# ML estimates for known or invented materials (not calculations)

Calculations on crystalline Ti₃Ir/amorphous SiO₂ with ML-r²SCAN (remark: a learned potential made the glass; this method failed a lab check) yield an effective workfunction Φ_eff of 3.83 eV.